Output of a DFT surrogate for known or invented materials (not simulated directly):

ML-r2SCAN+rVV10 with HSE06 band edges gives a Sm-on-Mg substitution in monoclinic Mg₂Cd₃TeSe₄ in Cc, no. 9 (remark: further charges may be stable; 4f levels left out) a transition level ε(0/+1) measured from the VBM of 1.9 eV.
ML-HSE06 predicts that interstitial Ba (Ba_i) in MgBa3O4 in P-43m (remark: further charges may be stable) has a transition level ε(0/+1) measured from the VBM of 3.6 eV.
ML-r2SCAN with HSE06 band edges gives F on Se's site in CuBSeS in Cc (remark: further charges may be stable) a transition level ε(0/+1) measured from the VBM of 1.4 eV.
ML-r2SCAN with HSE06 band edges gives the Nb vacancy (V_Nb) in SrSb2Nb2O9 in Cmc21 (remark: further charges may be stable) a transition level ε(0/+1) measured from the VBM of 0.6 eV.
ML-r2SCAN+rVV10 with HSE06 band edges predicts that a substitutional Ge impurity at the In site (Ge_In) in BaIn2Se4 in Fddd (remark: further charges may be stable) has a transition level ε(0/+1) measured from the VBM of 1.9 eV.
ML-DD-RSH-CAM gives Co on Li's site in Li4Mg2GeSe2 in P-3m1 (remark: further charges may be stable) a transition level ε(0/+1) measured from the VBM of 1.2 eV.
ML-HSE06 gives a substitutional F impurity at the O site (F_O) in MgMoO4 (magnesium molybdate) in C2/m (remark: further charges may be stable) a transition level ε(0/+1) measured from the VBM of 3.5 eV.
ML-HSE06 predicts that the Zr vacancy (V_Zr) in Zn3ZrS5 in P-42m (remark: further charges may be stable) has a transition level ε(0/+1) measured from the VBM of 0.6 eV.